AgIn2S4 (space group P-42m) by ML-r2SCAN meta-GGA → 450 nm reflectance 15.9 %
trigonal V<sub>4</sub>Nb<sub>2</sub>Cr<sub>3</sub> (space group P-3m1) by ML-r2SCAN meta-GGA → 450 nm reflectance 57.0 %
tetragonal Y<sub>3</sub>MgIn<sub>2</sub> (space group P4/mmm) by ML-r2SCAN meta-GGA → 450 nm reflectance 56.8 %
tetragonal La<sub>6</sub>Y<sub>3</sub>Al<sub>9</sub>Zn<sub>2</sub>Ag<sub>4</sub> (space group I-4) by ML-r2SCAN meta-GGA → 450 nm reflectance 55.0 %